{"formula": "Al₁₃Fe₈Au₁₃C₈", "sg": "#157", "xc": "ML-r²SCAN", "imaginary part of the interband dielectric function at 3 eV": 13}
{"formula": "TiB₃", "sg": "#194", "xc": "ML-r²SCAN", "imaginary part of the interband dielectric function at 3 eV": 13}
{"formula": "Ta2Rh3Ni3", "sg": "Pmmm", "xc": "ML-r²SCAN", "imaginary part of the interband dielectric function at 3 eV": 31}
{"formula": "Ti₄ZrC₅", "sg": "#87", "xc": "ML-r²SCAN", "imaginary part of the interband dielectric function at 3 eV": 15}
{"formula": "Zr₂ScHfAs₄", "sg": "#10", "xc": "ML-r²SCAN", "imaginary part of the interband dielectric function at 3 eV": 11}
{"formula": "CeCa₂Si₂", "sg": "#123", "xc": "ML-r²SCAN", "imaginary part of the interband dielectric function at 3 eV": 11}
{"formula": "FrNi₃O₄", "sg": "#223", "xc": "ML-r2SCAN+U", "imaginary part of the interband dielectric function at 3 eV": 2.7}
{"formula": "Ni₂RhGe", "sg": "#123", "xc": "ML-r²SCAN", "imaginary part of the interband dielectric function at 3 eV": 14}
{"formula": "La₇Sc₃Ga₄Cu", "sg": "#82", "xc": "ML-r²SCAN", "imaginary part of the interband dielectric function at 3 eV": 11}
{"formula": "Y₃Hg₂Pd", "sg": "#123", "xc": "ML-r²SCAN", "imaginary part of the interband dielectric function at 3 eV": 9}
{"formula": "Ag2Si", "sg": "P-1", "xc": "ML-r²SCAN", "imaginary part of the interband dielectric function at 3 eV": 12}
{"formula": "Ti₃MoLa₈", "sg": "#65", "xc": "ML-r²SCAN", "imaginary part of the interband dielectric function at 3 eV": 13}
{"formula": "RaHf₅AsC₃N₂", "sg": "#65", "xc": "ML-r²SCAN", "imaginary part of the interband dielectric function at 3 eV": 9}
{"formula": "BaLa₅Sn₉Ir", "sg": "#123", "xc": "ML-r²SCAN", "imaginary part of the interband dielectric function at 3 eV": 13}
{"formula": "Ti₄GeC₂S", "sg": "#187", "xc": "ML-r²SCAN", "imaginary part of the interband dielectric function at 3 eV": 12}
{"formula": "SnCuAl", "sg": "#44", "xc": "ML-r²SCAN", "imaginary part of the interband dielectric function at 3 eV": 15}
{"formula": "La₃Zn₂In", "sg": "#65", "xc": "ML-r²SCAN", "imaginary part of the interband dielectric function at 3 eV": 9}
{"formula": "Sr₂Mg₄In₃Ni₂Ag₂", "sg": "#15", "xc": "ML-r²SCAN", "imaginary part of the interband dielectric function at 3 eV": 10}
{"formula": "SmAu₂As₂", "sg": "#164", "xc": "ML-r²SCAN", "imaginary part of the interband dielectric function at 3 eV": 13}
{"formula": "La₂Ga₂SiP", "sg": "#191", "xc": "ML-r²SCAN", "imaginary part of the interband dielectric function at 3 eV": 13}
{"formula": "ScPd5B2", "sg": "I4/mmm", "xc": "ML-r²SCAN", "imaginary part of the interband dielectric function at 3 eV": 17}
{"formula": "ScTiNi4Ga2", "sg": "P-6m2", "xc": "ML-r²SCAN", "imaginary part of the interband dielectric function at 3 eV": 16}
{"formula": "YTi₂Cu₂Ga₃", "sg": "#121", "xc": "ML-r²SCAN", "imaginary part of the interband dielectric function at 3 eV": 13}
{"formula": "AlAu₆Ga₂", "sg": "#12", "xc": "ML-r²SCAN", "imaginary part of the interband dielectric function at 3 eV": 9}
{"formula": "In₂HfGa₅", "sg": "#139", "xc": "ML-r²SCAN", "imaginary part of the interband dielectric function at 3 eV": 16}
{"formula": "Mg₂Ag₂Au₅", "sg": "#2", "xc": "ML-r²SCAN", "imaginary part of the interband dielectric function at 3 eV": 5.8}
{"formula": "Ca₂Ga₆Ge₃PdAu", "sg": "#7", "xc": "ML-r²SCAN", "imaginary part of the interband dielectric function at 3 eV": 19}
{"formula": "AlFe6Te5Se3", "sg": "P63/mmc", "xc": "ML-r²SCAN", "imaginary part of the interband dielectric function at 3 eV": 10}
{"formula": "Ca₆AgRu₄", "sg": "#63", "xc": "ML-r²SCAN", "imaginary part of the interband dielectric function at 3 eV": 10}
{"formula": "BaPb2Sb2", "sg": "R-3m", "xc": "ML-r2SCAN+rVV10", "imaginary part of the interband dielectric function at 3 eV": 23}
{"formula": "Y₂RuMg", "sg": "#29", "xc": "ML-r²SCAN", "imaginary part of the interband dielectric function at 3 eV": 13}
{"formula": "LaRuAl₄", "sg": "#51", "xc": "ML-r²SCAN", "imaginary part of the interband dielectric function at 3 eV": 15}